# Learned estimates of DFT results for known or invented materials (not first-principles results)

Within ML-DFT-r2SCAN, the point defect Vac_Bi^{0} in Ba2Bi2O2Te3 in C2/m, no. 12 (Bi-rich) is found to have an E_f of 3.09 eV.
Within ML-DFT-r2SCAN, Zr12Ta3AlN13 in Pm-3m is found to have a direction-averaged coefficient of linear thermal expansion (CLTE) at room temperature of 7.0 10⁻⁶/K.
The point defect Mn_Hf in Ba2HfTiSn2O10 in P-1, no. 2 was studied in ML-DFT-HSE06 (remark: further charges may be stable), where its (0/-1) CTL above the VBM equals 2.12 eV.
Within ML-r2SCAN+rVV10, Pm-3n V3Ge(100) on Pnma Pt2Ge3(100) (remark: this method failed a lab check) is found to have an interfacial work of separation of 3.83 J m⁻².
Within ML-DFT-r2SCAN, the strontium–platinum anti-site defect pair in strontium platinum oxide Sr5Pt2O9 in P321, no. 150 (charge: 0) is found to have a formation energy of a pair of neighbouring anti-site defects of 3.32 eV.
Within ML-DFT-r2SCAN, ThAg2In intermetallic in Fm-3m, no. 225 is found to have a ħω_p of 4.40 eV.
Within ML-DFT-r2SCAN, ScF3 in P63/m (at 300 K) is found to have a lattice contribution to thermal conductivity in the isotopically pure limit of 5.8 W m-1 K-1.
Within ML-r2SCAN+rVV10, TiAl(101) on Mo2N(100) (anti-anatase structure) (remark: this method failed a lab check) is found to have an interfacial work of separation of 3.79 J m⁻².
melt-quenched amorphous Ta-Si-La-O-N (cation ratio Ta:Si:La = 55:30:15, N/(N+O) = 0.16) was studied in ML-DFT-HSE06 (remark: a learned potential made the glass), where its predicted electronic gap counting tail states equals 3.95 eV.
Within ML-DFT-r2SCAN, BaPd2Ga in R-3m is found to have a ħω_p of 4.91 eV.
Within ML-DFT-r2SCAN, the titanium iridium copper phosphide Ti4IrCuP2 in Pm, no. 6 is found to have a modulus of elasticity in shear of 87 GPa.
Within ML-r2SCAN+rVV10, Al17In3As3N3O33 in P-1, no. 2 is found to have a predicted electronic band gap of 3.07 eV.
The point defect Pt_i in Rh2TeO6 in P321, no. 150 (in the growth that favours it most) was studied in ML-r2SCAN with HSE06 band edges (remark: further charges may be stable), where its ΔHf (EF = E_VBM + Eg/2) equals 5.17 eV.
ScPt5Al2 intermetallic in P4/mmm, no. 123 was studied in ML-DFT-r2SCAN, where its modulus of elasticity in shear equals 85 GPa.
Within ML-DFT-r2SCAN, SiHg4GeSe8 in P21, no. 4 is found to have an electronic part of the relative permittivity at the r²SCAN level of 8.4.
DyPdGa2 intermetallic in Cmcm, no. 63 was studied in ML-DFT-r2SCAN, where its ħω_p equals 4.36 eV.
The (001) face of lanthanum copper telluride LaCuTe2 in P21/c, no. 14 was studied in ML-DFT-r2SCAN, where its surface formation energy equals 0.41 J m⁻².
Within ML-DFT-r2SCAN, an isolated Zr solute atom in fcc Zn is found to have a ΔH_sol (elemental solute reference) of -0.58 eV.
Cu and Zn on each other's sites in CuZn2 in P63/mmc (charge: 0) was studied in ML-DFT-r2SCAN, where its formation energy of a pair of neighbouring anti-site defects equals 0.12 eV.
Ni3Mg2Cu3 in P4mm was studied in ML-DFT-r2SCAN, where its modulus of elasticity in shear equals 55 GPa.
Mg2LaRh9 in Amm2 was studied in ML-DFT-r2SCAN, where its predicted electronic band gap equals 0.00 eV.
Within ML-DFT-r2SCAN, Nb3Sn2Rh2PtZn(010) surface in Amm2, no. 38 is found to have a vacuum work function of 4.41 eV.
Within ML-r2SCAN+rVV10, melt-quenched amorphous La-Si-O-N (cation ratio La:Si = 89:11, N/(N+O) = 0.15) (remark: a learned potential made the glass) is found to have an E_form of -3.27 eV atom⁻¹.
melt-quenched amorphous YMgBSiOx (Y:Mg:B:Si = 52:26:15:7) was studied in ML-r2SCAN+rVV10 (remark: a learned potential made the glass), where its E_form equals -3.41 eV atom⁻¹.
Within ML-r2SCAN+rVV10, RbKZn2P2 in P-3m1 is found to have a formation energy from the elements of -0.57 eV atom⁻¹.
the bismuth terbium manganese sulfide Bi3TbMn4S12 in Pm, no. 6 was studied in ML-r2SCAN+U, where its bulk modulus equals 49.0 GPa.
The point defect In_Ta in indium tantalum oxide InTaO4 in P2/c, no. 13 (in the growth that favours it most) was studied in ML-r2SCAN with HSE06 band edges (remark: further charges may be stable), where its ΔHf (EF = E_VBM + Eg/2) equals 1.57 eV.
The point defect Vac_Gd^{0} in gadolinium gallium oxide GdGaO3 in Pnma, no. 62 (Gd-rich) was studied in ML-DFT-r2SCAN, where its E_f equals 13.72 eV.
Within ML-r2SCAN with hybrid band edges, a 4H-SiC channel with an a-Si0.7P0.3O1.85 dielectric (remark: a learned potential made the glass; this method failed a lab check) is found to have a CBO (Si0.7P0.3O1.85 minus 4H-SiC) of 3.80 eV.
Within ML-DFT-HSE06, Ga2Co2Hg2Ge4S13(001) surface in P1, no. 1 (from the bulk band edges) is found to have an ionization potential of 6.53 eV.
YNbV2FeCo in Ama2, no. 40 was studied in ML-DFT-r2SCAN, where its ħω_p equals 1.99 eV.
Within ML-DFT-r2SCAN, NiP3 on diamond(111) is found to have an interface energy of 3.17 J m⁻².